Within ML-r2SCAN+rVV10, tantalum(110) bonded to zinc aluminate (001) (remark: this method failed a lab check) is found to have a work of separation of 1.49 J/m2. chromium(110) bonded to hafnium disilicide (101) was studied in ML-r2SCAN+rVV10 (remark: this method failed a lab check), where its work of separation equals 3.76 J/m2. Within ML-r2SCAN+rVV10, cobalt(0001) bonded to hafnium carbide (110) (remark: this method failed a lab check) is found to have a work of separation of 4.41 J/m2. Within ML-r2SCAN+rVV10, CuAu(101) bonded to tantalum pentoxide (100) (remark: this method failed a lab check) is found to have a work of separation of 0.74 J/m2. titanium nitride (001) bonded to tetragonal zirconia-structured zirconia(001) was studied in ML-r2SCAN+rVV10 (remark: this method failed a lab check), where its work of separation equals 1.19 J/m2. iron(110) bonded to Sr-terminated strontium hafnate (101) was studied in ML-r2SCAN+rVV10 (remark: this method failed a lab check), where its work of separation equals 1.35 J/m2. indium(101) bonded to corundum-structured gallium oxide (01−12) was studied in ML-r2SCAN+rVV10 (remark: this method failed a lab check), where its work of separation equals 0.94 J/m2. Li(110) on TaC(001) (rock salt structure) was studied in ML-r2SCAN+rVV10 (remark: this method failed a lab check), where its work of separation equals 1.81 J/m2. titanium nitride (001) bonded to Al-terminated aluminum diboride (0001) was studied in ML-r2SCAN+rVV10 (remark: this method failed a lab check), where its work of separation equals 1.56 J/m2. rhodium(001) bonded to lanthanum gallate (100) was studied in ML-r2SCAN+rVV10 (remark: this method failed a lab check), where its work of separation equals 1.88 J/m2. Within ML-r2SCAN+rVV10, titanium(0001) bonded to B-terminated molybdenum diboride (0001) (remark: this method failed a lab check) is found to have a work of separation of 6.25 J/m2. Within ML-r2SCAN+rVV10, aluminum(001) bonded to tungsten disilicide (110) (remark: this method failed a lab check) is found to have a work of separation of 2.82 J/m2.